Estimates for ideal, clean interfaces

| Crystal | Method | Remark | Interface separation energy [J m-2] |
|---|---|---|---|
| P21/m TaSe3(10-2) on I4/mcm V5Si3(101) | ML-predicted r2SCAN+rVV10 | - | 2.1 |
| P63/mmc Hf(0001) on I4/mmm Sr3Ti2O7(001) | ML-predicted r2SCAN+rVV10 | this method failed a lab check: work of separation | 1.8 |
| orthorhombic NiSi(111) on a cubic V(110) substrate | ML-predicted r2SCAN+rVV10 | - | 5.1 |
| cubic FeCo(110) on an orthorhombic Cu2HgSiS4(010) substrate | ML-predicted r2SCAN+rVV10 | this method failed a lab check: work of separation | 2 |